Machine-learning estimates, not calculations

Compound	Functional	Remark	Work of separation W_sep [J/m²]
YPd₃(110)/Ti₉Se₂(010) interface	ML-predicted r²SCAN+rVV10	-	2.93
Nb₂GaC(0001)/NaCl(100) interface	ML-predicted r²SCAN+rVV10	this method failed a lab check: work of separation	0.42
CrB(021)/Bi₂O₂Se(101) interface	ML-predicted r²SCAN+rVV10	this method failed a lab check: work of separation	2.94
P6/mmm HfB2(0001) on P42/mnm TaO2(100)	ML-predicted r²SCAN+rVV10	-	3.14
Ru(0001)/SrF₂(111) interface	ML-predicted r²SCAN+rVV10	this method failed a lab check: work of separation	0.58
MnAl(001)/KPrTe₂(0001) interface	ML-predicted r²SCAN+rVV10	this method failed a lab check: work of separation	0.35
Nb₄O₅(100)/Co₂MnAl(110) interface	ML-predicted r²SCAN+rVV10	-	3.37
Mg(0001)/TmTl(111) interface	ML-predicted r²SCAN+rVV10	-	1.54
Li₂CN₂(101)/ZrS₂(0001) interface	ML-predicted r²SCAN+rVV10	-	0.38
NiSb₂(010)/CdTe(110) interface	ML-predicted r²SCAN+rVV10	this method failed a lab check: work of separation	0.51
monoclinic Al₂O₃(100)/ZnGeP₂(101) interface	ML-predicted r²SCAN+rVV10	-	0.35
Cd(0001)/WC(101̄1) interface	ML-predicted r²SCAN+rVV10	-	2.15
TiSb₂(101)/Fe₃Si(111) interface	ML-predicted r²SCAN+rVV10	-	3.14
ThTe(110)/TaGe₂(101̄0) interface	ML-predicted r²SCAN+rVV10	-	2.24
Fm-3m HfC(100) on Pnma BaH2(001)	ML-predicted r²SCAN+rVV10	this method failed a lab check: work of separation	0.84
CuAl(101̄)/KO(111) interface	ML-predicted r²SCAN+rVV10	this method failed a lab check: work of separation	0.92